Estimates, from a fitted model

Columns: ML-estimated optical dielectric constant; ML-estimated bulk modulus K [GPa]; ML-estimated fundamental gap [electron volts]; ML-estimated Debye temperature Θ_D [K]
Rb₀.₁₅Si₀.₄₁Ge₀.₅₇Zn₁.₀₂Cu₁.₉₁Se₄: 7.6 64 1.6 260
ErInAs₂: 12.8 71 0.73 241
Na0.9Li0.1Cl: 2.37 26 8.3 315
CaNi0.06Cu2.94Ti4O12: 6.5 210 1.6 636
F₈PbSi: 2.10 23 4.9 251
LaLi₃P₂O₈: 2.80 80 7.8 526
TbDyO₃: 3.98 150 5.2 400
Cu₂ZnSnS₀.₂Se₃.₈: 8.8 62 1.0 251
Sn4As6S19: 6.9 18 2.1 201
CrTe₂F₁₅: 2.07 16 3.4 222
tetragonal Cd₂.₈₈Mg₀.₁₂P₂ (P4₂/nmc): 12.7 64 0.77 227
La6CrO12: 4.28 120 2.3 372
Cu₂TaO₄: 5.1 110 2.3 329
In2AlS4: 5.9 47 2.1 249
BaAl2Y2O7 (R32): 3.66 140 5.8 549
Al₀.₂₃In₀.₀₁₆Sn₀.₀₀₄Ga₀.₇₅N: 4.85 200 3.7 654
tin monocarbide (SnC): 8.9 140 1.6 465
WI2O: 6.9 34 1.1 146
Al₀.₀₆Ga₀.₉₄P: 9.0 90 2.3 442
La₄ZnGe₂S₁₁: 6.1 62 2.7 293
Cd₀.₉Zn₀.₁As₂: 11.1 46 1.0 219
CaTi₄Cd₃O₁₂: 5.5 190 3.1 536
DyTiN₃: 10.9 200 1.3 532
BaNi3Ti4O12: 5.3 160 2.3 552